Predictions of a model fitted to DFT for known or invented materials (not simulated directly)

Y12Ni5Zn (Immm); ML-r²SCAN; C_abs/V of a small sphere in water (400–700 nm): 18.8 μm²/μm³